Machine-learning estimates, not calculations

monoclinic HfO2, Mn–Cu defect pair (Mn_Hf–Cu_Hf)
functional: ML-predicted HSE06
binding energy (positive if they attract) (Cu_Hf(-1) + Mn_Hf(-1) → Cu_Hf–Mn_Hf(-2)): 0.64 eV

alpha-Al2O3 (space group R-3c), Cl on O's site next to Nb on Al's site
functional: ML-HSE06
binding energy (positive if they attract) (Fermi level at the valence band's top): -0.73 eV